Surrogate-model predictions

Formula; Method; Remark; Work of separation [J m⁻²]
CoSn₂(110) on Ti(0001); ML-predicted r2SCAN+rVV10; -; 3.4
CaTiO₃(100) on Te₂SO₇(010); ML-predicted r2SCAN+rVV10; -; 0.2
KMgH₃(110) on ZnIn₂Se₄(001); ML-predicted r2SCAN+rVV10; -; 0.8
BeO(112̄0) on Cu₂O(110); ML-predicted r2SCAN+rVV10; -; 0.9
Zr₅Si₃(0001) on Ti₂AlC(0001); ML-predicted r2SCAN+rVV10; -; 4
TaN(101̄0) (P6̄m2) on YAlO₃(100); ML-predicted r2SCAN+rVV10; this method failed a lab check: work of separation; 1.4
Zr-terminated Zr₂SnC(0001)/Ir(111) interface; ML-predicted r2SCAN+rVV10; this method has passed no lab check, and failed one on pairs that react; 5.6
Fe(110) on BaPd(010); ML-predicted r2SCAN+rVV10; -; 1.5
TaS₂(0001) on BaCu₂O₂(001); ML-predicted r2SCAN+rVV10; this method failed a lab check: work of separation; 1.1
P63/mmc Tb(0001) on R-3m RbLaS2(0001); ML-predicted r2SCAN+rVV10; this method failed a lab check: work of separation; 0
Im-3m Nb(110) on I4/m Ti5Te4(110); ML-predicted r2SCAN+rVV10; -; 2.1
KCl(001)/Re(0001) interface; ML-predicted r2SCAN+rVV10; this method failed a lab check: a work of adhesion's change between two substrates; 0.4